Machine-learning estimates, not calculations

At the surrogate r²SCAN+rVV10 level, P-3m1 PtSe2(0001) on P63mc AlN(0001)A (remark: this method failed a lab check: work of separation) shows an interface separation energy of 0.41 J/m².
At the surrogate r²SCAN+rVV10 level, CuZn(110) deposited on NiSi2(111) (remark: this method has passed no lab check, and failed one on pairs that react) shows a work of interfacial separation per unit area of 2.46 J/m².